Q: What does ML-r2SCAN give for BiSn4SbTe4 in No. 160?
A: The shear modulus of elasticity is 22.8 GPa.

Task: estimate the ML-r2SCAN result for Ta12TlGe3C6Se6 in P-62m.
Answer: shear modulus of elasticity 34.6 GPa

Q: What does ML-r2SCAN+rVV10 give for LiCdInP2 in No. 115?
A: The shear modulus of elasticity is 36.3 GPa.

Task: estimate the ML-r2SCAN+rVV10 result for Sr2ZnSbP in No. 11.
Answer: shear modulus of elasticity 21.6 GPa